These calculated values have been blurred a little, so none is exact

We ran approximate HSE06 on the nearest-neighbour pair of substitutional Ta on the Zr site and substitutional Al on the Zr site in monoclinic ZrO2 and found that its fixed-charge binding energy (q = 0) is 0.26 eV.
We ran approximate HSE06 on the -3 state of Nb on Hf moving with a neighbouring V_Hf in monoclinic HfO2 and found that its hopping barrier for long-range diffusion (along [0 0 1]) is 3.33 eV.
When the Si vacancy and one P atom in place of a host Si atom side by side in zircon, ZrSiO4 is calculated with approximate HSE06 (remark: P_Si–v_Si can rearrange into a lower defect; the host may rearrange around v_Si(-1); v_Si can rearrange into a lower defect), the binding energy (positive if they attract) (P_Si(+1) + v_Si(-1) → P_Si–v_Si(0)) is 0.25 eV.
We ran approximate HSE06 on one Ti atom in place of a host Al atom in the first coordination shell of F on the O sublattice in alpha-Al2O3 and found that its E(+2/+1) − E_VBM is 3.11 eV.
When Au_i with charge +1 in Ge (Fd-3m) (diamond-cubic) is calculated with approximate r2SCAN, the migration barrier (in all three dimensions) is 0.44 eV.
We ran approximate HSE06 on substitutional Y on the Ge sublattice next to Y replacing a Ge atom in quartz-type GeO2 (remark: Y_Ge–Y_Ge(-2) has rearranged away from the named sites; Y_Ge can rearrange into a lower defect) and found that its pair binding energy at total charge -2 is 0.18 eV.
When the Mg_Zn-Mg_Zn pair in wurtzite ZnO is calculated with approximate HSE06, the binding energy (positive if they attract) (Mg_Zn(0) + Mg_Zn(0) → Mg_Zn–Mg_Zn(0)) is 0.05 eV.
We ran approximate HSE06 on the first-neighbour pair formed by Mg substituting for Al and Hf at a site normally held by Al in wurtzite AlN and found that its energy of the 0/-1 transition above the valence band top is 5.47 eV.
We ran approximate HSE06 on the first-neighbour pair formed by the S-on-O substitution and an interstitial Cu atom in α-quartz SiO2 (P3221) (remark: the host may rearrange around S_O–Cu_i(-1)) and found that its E_C − ε(+1/-1) is 2.29 eV.
We ran approximate HSE06 on Te substituting for Si in silicon and found that its +2/+1 thermodynamic level below the CBM is 0.09 eV.
We ran approximate HSE06 on the Al_Ga-O_i complex in InGaZnO4 (P2/m) (an ordered alloy) and found that its energy released by the reaction Al_Ga(0) + O_i(+1) + h⁺ → Al_Ga–O_i(+2) is 0.56 eV.
We ran approximate HSE06 on a nearest-neighbor pair of N at an O site and substitutional F on the O sublattice in β-Ga2O3 and found that its energy gain upon F_O(+1) + N_O(0) → F_O–N_O(+1) is 0.01 eV.
We ran approximate DFT (r2SCAN) on vanadium migration by the interstitial mechanism in GaSb (F-43m) (zinc-blende, charge +1, unpaired electrons: 4) (remark: In r2SCAN, at the lowest form, a mostly filled level lies 0.12 eV above the host's conduction edge, so with that method's gap the defect may not hold this charge there) and found that its 3D migration barrier is 0.79 eV.
When the Si_Ti–V_Ti complex in Ti (hcp) is calculated with approximate r2SCAN, the migration barrier (within the (0 0 1) plane) is 1.22 eV.
We ran approximate HSE06 on one Ge atom in place of a host Si atom and the F-on-C substitution on neighbouring sites in 4H-SiC (P63mc) and found that its binding energy (positive if they attract) (F_C(-1) + Ge_Si(0) → F_C–Ge_Si(-1)) is 0.6 eV.
When N_O + V_O complex carrying total charge -1 in MgO (Fm-3m) (rock-salt) is calculated with approximate r2SCAN, the hopping barrier for long-range diffusion (in all three dimensions) is 5.25 eV.
When the 1NN complex of one Be atom in place of a host Ga atom with As on the N sublattice in wurtzite GaN is calculated with approximate HSE06 (remark: As_N–Be_Ga(+4) can rearrange into a lower defect; As_N–Be_Ga(+4) has rearranged away from the named sites; As_N–Be_Ga(+4) may not be converged; As_N–Be_Ga can rearrange into a lower defect), the +4/+2 ionization level above the VBM is 0.66 eV.
When substitutional Sn on the In sublattice paired with a P vacancy in cubic InP (F-43m) is calculated with approximate HSE06, the binding energy when E_F lies at mid-gap is 0.17 eV.
When Cl occupying one S site paired with Ag at a site normally held by Zn at nearest-neighbour distance in cubic ZnS is calculated with approximate HSE06, the pair binding energy for a Fermi level at the valence band's top is 0.12 eV.
We ran approximate r2SCAN on the Ti_Y-V_Y pair, q = -2 in YOF (R-3m) (rhombohedral) (remark: In r2SCAN the search met a form with two or more host atoms on other elements' sites, 2.3 eV under the path's top; The lowest form's or the saddle's largest moves, in the smaller cell and then in HSE06, add up to over 0.8 Å, so HSE06's value is less sure) and found that its hopping barrier for long-range diffusion (within the (0 0 1) plane) is 3.55 eV.
When Ta on Hf's site next to interstitial O in HfZrO4 (Pc) (an ordered alloy) is calculated with approximate HSE06 (remark: the host may rearrange around Ta_Hf–O_i(-4); some electrons of Ta_Hf–O_i(-4) may be the host's own; the host may rearrange around Ta_Hf–O_i(-7); Ta_Hf–O_i(-7) may not be converged; some electrons of Ta_Hf–O_i(-7) may be the host's own), the -4/-7 ionization level above the VBM is 5.51 eV.
We ran approximate HSE06 on C substituting for Si next to an O_i interstitial in beta-Si3N4 (remark: C_Si–O_i(+2) can rearrange into a lower defect; C_Si–O_i(0) can rearrange into a lower defect; C_Si–O_i can rearrange into a lower defect; the host may rearrange around C_Si–O_i(+2)) and found that its (+2/0) level measured from the valence band maximum is -0.32 eV.
We ran approximate HSE06 on In substituting for Ga next to the Cu_Ga substitutional defect in ZB GaAs and found that its binding energy (positive if they attract) (Cu_Ga(-2) + In_Ga(0) → Cu_Ga–In_Ga(-2)) is 0.13 eV.
When N on the O sublattice immediately neighbouring an interstitial H atom in rhombohedral LaAlO3 (R-3c) is calculated with approximate HSE06 (remark: the host may rearrange around N_O–H_i(+2)), the transition level above valence band (+2/0) is 1.06 eV.